# Surrogate-model predictions for materials that may not exist (not first-principles results)

Compound; Space group; System; Method; Remark; Result
Sr2Pd6Ge; R-3m; -; ML-r²SCAN; -; B0 102 GPa
Fm-3m KBr(100)/R-3c Ga2O3(01-12) junction, fit 2; -; -; ML-r²SCAN+rVV10 with HSE06 band edges; -; valence band discontinuity ΔEv (positive if higher in the film) 0.2 eV
LaVS2; P21/c; Mg on La's site, in the growth that favours it most; ML-r²SCAN with HSE06 band edges; further charges may be stable; defect formation enthalpy with the Fermi energy at midgap 1.0 eV
MgMn2Al4Se4S3O2(1110) surface; I-4m2; -; ML-r²SCAN+rVV10; -; valence band maximum below the vacuum level 5.7 eV